A fitted model's guesses for possibly hypothetical materials

ML-r2SCAN+rVV10 with HSE06 band edges gives Al (111) (Fm-3m) on top of LaVO4 (001) (P21/c) (remark: this method failed a lab check) an electron Schottky barrier of 0.62 eV.
ML-r2SCAN+rVV10 predicts that glassy Ga90Si10 (remark: a learned potential made the glass) has a density ρ of 5.59 g/cm3.